| Compound | Space group | Case | Functional | Ionization energy [eV] |
|---|---|---|---|---|
| TlYTe2(10-14) | R-3m | from the bulk band edges | ML-hybrid DFT (HSE06) | 4.06 |